Predictions of a model fitted to DFT (not simulated directly)

When VFeTe$_4$ (2L) is calculated with ML-r2SCAN+rVV10 (remark: this method failed a lab check), the interlayer separation energy is 0.370 J/m2. When BrO$_3$H (2L) is calculated with ML-r2SCAN+rVV10 (remark: this method failed a lab check), the interlayer separation energy is 0.282 J/m2. We ran ML-r2SCAN+rVV10 on bilayer CuBiP2Se6 (group 148) (remark: this method failed a lab check) and found that its interlayer separation energy is 0.271 J/m2. We ran ML-r2SCAN+rVV10 on Li$_3$TeO$_3$(OH) (2L) (remark: this method failed a lab check) and found that its interlayer separation energy is 0.290 J/m2. When bilayer Zr6AgTe6 is calculated with ML-r2SCAN+rVV10 (remark: this method failed a lab check), the interlayer separation energy is 0.434 J/m2. When TlS (2L) is calculated with ML-r2SCAN+rVV10 (remark: this method failed a lab check), the interlayer separation energy is 0.359 J/m2. We ran ML-r2SCAN+rVV10 on bilayer Sb2Se3 (remark: this method failed a lab check) and found that its interlayer separation energy is 0.302 J/m2. We ran ML-r2SCAN+rVV10 on Ta$_2$PbTe$_4$ (2L) (remark: this method failed a lab check) and found that its interlayer separation energy is 0.361 J/m2. When Nb$_2$CS$_2$ (2L) is calculated with ML-r2SCAN+rVV10 (remark: this method failed a lab check), the interlayer separation energy is 0.384 J/m2. We ran ML-r2SCAN+rVV10 on MnBr$_2$ (2L) (remark: this method failed a lab check) and found that its interlayer separation energy is 0.195 J/m2. We ran ML-r2SCAN+rVV10 on OsS$_2$ (2L) (remark: this method failed a lab check) and found that its interlayer separation energy is 0.448 J/m2. When Nb$_3$SBr$_7$ (2L) is calculated with ML-r2SCAN+rVV10 (remark: this method failed a lab check), the interlayer separation energy is 0.248 J/m2. When BiSe$_2$ (2L) is calculated with ML-r2SCAN+rVV10 (remark: this method failed a lab check), the interlayer separation energy is 0.338 J/m2. When SiP (2L) is calculated with ML-r2SCAN+rVV10 (remark: this method failed a lab check), the interlayer separation energy is 0.255 J/m2. We ran ML-r2SCAN+rVV10 on bilayer Th2SbSe2 (remark: this method failed a lab check) and found that its interlayer separation energy is 0.323 J/m2. We ran ML-r2SCAN+rVV10 on AgIO$_3$ (2L) (remark: this method failed a lab check) and found that its interlayer separation energy is 0.739 J/m2. We ran ML-r2SCAN+rVV10 on Te$_2$O (2L) (remark: this method failed a lab check) and found that its interlayer separation energy is 0.369 J/m2. We ran ML-r2SCAN+rVV10 on LuSe$_3$ (2L) (remark: this method failed a lab check) and found that its interlayer separation energy is 0.385 J/m2. When Cu$_3$Te$_2$O$_6$I$_2$ (2L) is calculated with ML-r2SCAN+rVV10 (remark: this method failed a lab check), the interlayer separation energy is 0.266 J/m2. We ran ML-r2SCAN+rVV10 on bilayer Ge2PS2 (remark: this method failed a lab check) and found that its interlayer separation energy is 0.282 J/m2. When TaTe$_2$ (2L) is calculated with ML-r2SCAN+rVV10 (remark: this method failed a lab check), the interlayer separation energy is 0.413 J/m2. We ran ML-r2SCAN+rVV10 on TaOsSe$_4$ (2L) (remark: this method failed a lab check) and found that its interlayer separation energy is 0.356 J/m2. We ran ML-r2SCAN+rVV10 on HfNI (2L) (remark: this method failed a lab check) and found that its interlayer separation energy is 0.277 J/m2. When VP$_2$ (2L) is calculated with ML-r2SCAN+rVV10 (remark: this method failed a lab check), the interlayer separation energy is 0.453 J/m2.